Surrogate-model predictions for possibly hypothetical materials (not calculations)

ML-r2SCAN run on Y₄IrTe₃ (#65), (201) face finished: work function φ = 3.3 eV
ML-r2SCAN+rVV10 with HSE06 band edges run on Os (0001) on a Li₃PO₄ (010) substrate finished: barrier height ΦBn = 4.3 eV